# A fitted model's guesses for real and hypothetical materials (not simulated directly)

Ni3N(0001)/cubic PbTiO3(110), lattice match 4 | ML-r2SCAN+rVV10 with HSE06 band edges (remark: this method failed a lab check) | φ_Bn: 0.32 eV
Au(111)/AlN(0001)A, lattice match 3 | ML-r2SCAN+rVV10 with HSE06 band edges (remark: this method failed a lab check) | φ_Bn: 2.97 eV
Fe(110)/KInTe2(100) | ML-r2SCAN+rVV10 with HSE06 band edges (remark: this method failed a lab check) | φ_Bn: 0.17 eV
P6/mmm HfB2(10-11) on Fd-3m ZnGa2O4(110) | ML-r2SCAN+rVV10 with HSE06 band edges (remark: this method failed a lab check) | φ_Bn: 0.76 eV
NbIr(101)/rhombohedral BaTiO3(11-20) | ML-r2SCAN+rVV10 with HSE06 band edges (remark: this method failed a lab check) | φ_Bn: 0.25 eV
Ta5Si3(110)/cubic GaN(110) | ML-r2SCAN+rVV10 with HSE06 band edges (remark: this method failed a lab check) | φ_Bn: 0.76 eV
P42/mnm RuO2(110) on I-42d AgInS2(110) | ML-r2SCAN+rVV10 with HSE06 band edges (remark: this method failed a lab check) | φ_Bn: 0.51 eV
P63/mmc Hf(0001) on Pa-3 SrN2O6(100) | ML-r2SCAN+rVV10 with HSE06 band edges (remark: this method failed a lab check) | φ_Bn: 0.98 eV
FePt(001)/Ca3SiO(001) | ML-r2SCAN+rVV10 with HSE06 band edges (remark: this method failed a lab check) | φ_Bn: 0.75 eV
Zr5Si3(10-10)/KGa3(112) | ML-r2SCAN+rVV10 with HSE06 band edges (remark: this method failed a lab check) | φ_Bn: 0.41 eV
NiTe2(0001)/CaF2(111), lattice match 2 | ML-r2SCAN+rVV10 with HSE06 band edges (remark: this method failed a lab check) | φ_Bn: 4.48 eV
Cr3C2(001)/Sr3SiO5(101) | ML-r2SCAN+rVV10 with HSE06 band edges (remark: this method failed a lab check) | φ_Bn: 2.01 eV
Pd4S(100)/AgGaS2(110) | ML-r2SCAN+rVV10 with HSE06 band edges (remark: this method failed a lab check) | φ_Bn: 1.00 eV
Ru(0001)/Ba3V2O8(0001) | ML-r2SCAN+rVV10 with HSE06 band edges (remark: this method failed a lab check) | φ_Bn: 1.15 eV
Fm-3m Au(110) on C2/c Nb2O5(100) | ML-r2SCAN+rVV10 with HSE06 band edges (remark: this method failed a lab check) | φ_Bn: 0.27 eV
Fm-3m Cu(110) on I-42d ZnSnP2(110), fit 4 | ML-r2SCAN+rVV10 with HSE06 band edges (remark: this method failed a lab check) | φ_Bn: 0.88 eV
Pd(100)/AlN(0001)B, lattice match 3 | ML-r2SCAN+rVV10 with HSE06 band edges (remark: this method failed a lab check) | φ_Bn: 3.41 eV
Ta2AlC(0001)/KLaTe2(0001) | ML-r2SCAN+rVV10 with HSE06 band edges (remark: this method failed a lab check) | φ_Bn: 2.08 eV
Zr2Ni(101)/polar orthorhombic ZrO2(100), lattice match 4 | ML-r2SCAN+rVV10 with HSE06 band edges (remark: this method failed a lab check) | φ_Bn: 1.04 eV
MoN(10-11)/KAuO2(011), lattice match 2 | ML-r2SCAN+rVV10 with HSE06 band edges (remark: this method failed a lab check) | φ_Bn: 0.97 eV
hexagonal NbN(10-10)/InGa3N4(010) [wurtzite (11-20)] | ML-r2SCAN+rVV10 with HSE06 band edges (remark: this method failed a lab check) | φ_Bn: 0.35 eV
Au(111)/FeSe2(010) | ML-r2SCAN+rVV10 with HSE06 band edges (remark: this method failed a lab check) | φ_Bn: 1.29 eV
TiGa3(112)/V2MoO8(010) | ML-r2SCAN+rVV10 with HSE06 band edges (remark: this method failed a lab check) | φ_Bn: -0.14 eV
TiSi2(010) [Cmcm]/SnO2(100) | ML-r2SCAN+rVV10 with HSE06 band edges (remark: this method failed a lab check) | φ_Bn: -0.53 eV
I4/mmm TaNi2(110) on F-43m CdS(110) | ML-r2SCAN+rVV10 with HSE06 band edges (remark: this method failed a lab check) | φ_Bn: -0.07 eV
Ta2C(0001)/GaPO4(10-10) | ML-r2SCAN+rVV10 with HSE06 band edges (remark: this method failed a lab check) | φ_Bn: 0.76 eV
TaC(100)/La2TiO5(100) | ML-r2SCAN+rVV10 with HSE06 band edges (remark: this method failed a lab check) | φ_Bn: 1.13 eV
TaRu(110)/GdNbO4(110) | ML-r2SCAN+rVV10 with HSE06 band edges (remark: this method failed a lab check; 4f levels left out) | φ_Bn: 0.92 eV
Nb3S4(11-20)/NiSi3P4(100) | ML-r2SCAN+rVV10 with HSE06 band edges (remark: this method failed a lab check) | φ_Bn: 0.54 eV
LaS(100)/KMnF3(100) | ML-r2SCAN+rVV10 with HSE06 band edges (remark: this method failed a lab check) | φ_Bn: 1.00 eV
AuZn(110)/Lu2O3(110) | ML-r2SCAN+rVV10 with HSE06 band edges (remark: this method failed a lab check) | φ_Bn: 2.30 eV
Ti2N(111)/Cu2HgSiSe4(010) | ML-r2SCAN+rVV10 with HSE06 band edges (remark: this method failed a lab check) | φ_Bn: 0.23 eV